Neural-network predictions for possibly hypothetical materials:

Ni<sub>2</sub>Rh<sub>3</sub>Pt (space group C2/m, No. 12)
functional: ML-r2SCAN meta-GGA
root-mean-square Fermi velocity: 3.58 ×10⁵ m/s

Mg5RhGa4 (space group P4/mmm)
functional: ML-r2SCAN meta-GGA
root-mean-square Fermi velocity: 10.9 ×10⁵ m/s

YPt<sub>3</sub>In<sub>2</sub> (space group Cmmm, No. 65)
functional: ML-r2SCAN meta-GGA
root-mean-square Fermi velocity: 7.51 ×10⁵ m/s

Nb7P4 (space group C2/m)
functional: ML-r2SCAN meta-GGA
root-mean-square Fermi velocity: 2.96 ×10⁵ m/s

Nb<sub>6</sub>Pd<sub>5</sub>Rh (space group Immm, No. 71)
functional: ML-r2SCAN meta-GGA
root-mean-square Fermi velocity: 5.62 ×10⁵ m/s

CsK4Bi4 (space group C2/m)
functional: ML-r2SCAN+rVV10
root-mean-square Fermi velocity: 3.36 ×10⁵ m/s

Mg<sub>4</sub>Fe<sub>2</sub>Ag (space group C222, No. 21)
functional: ML-r2SCAN meta-GGA
root-mean-square Fermi velocity: 3.83 ×10⁵ m/s

Ta<sub>2</sub>NiS<sub>6</sub> (space group C2/m, No. 12)
functional: ML-r2SCAN+rVV10
root-mean-square Fermi velocity: 3.40 ×10⁵ m/s

Fe<sub>4</sub>Co<sub>3</sub>B<sub>2</sub> (space group I4<sub>1</sub>/amd, No. 141)
functional: ML-r2SCAN meta-GGA
root-mean-square Fermi velocity: 2.92 ×10⁵ m/s

Sc<sub>9</sub>Ti<sub>4</sub>In<sub>3</sub>Se<sub>10</sub>S<sub>3</sub> (space group R3m, No. 160)
functional: ML-r2SCAN+rVV10
root-mean-square Fermi velocity: 2.61 ×10⁵ m/s

Mg<sub>6</sub>Zn<sub>5</sub>Ga<sub>20</sub>Au<sub>9</sub> (space group R3m, No. 160)
functional: ML-r2SCAN meta-GGA
root-mean-square Fermi velocity: 7.57 ×10⁵ m/s

BaZrTiInRe<sub>8</sub> (space group Amm2, No. 38)
functional: ML-r2SCAN meta-GGA
root-mean-square Fermi velocity: 2.63 ×10⁵ m/s

Sr<sub>7</sub>Sc<sub>3</sub>Ga<sub>6</sub>Pt<sub>6</sub>Au<sub>2</sub> (space group R3m, No. 160)
functional: ML-r2SCAN meta-GGA
root-mean-square Fermi velocity: 3.05 ×10⁵ m/s

Ca<sub>3</sub>Ta<sub>7</sub>B<sub>2</sub> (space group R-3m, No. 166)
functional: ML-r2SCAN meta-GGA
root-mean-square Fermi velocity: 2.79 ×10⁵ m/s

NbRuTe4 (space group P21/c)
functional: ML-r2SCAN meta-GGA
root-mean-square Fermi velocity: 2.64 ×10⁵ m/s

CePu4Ta3 (space group P4/mbm)
functional: ML-r2SCAN meta-GGA
root-mean-square Fermi velocity: 1.62 ×10⁵ m/s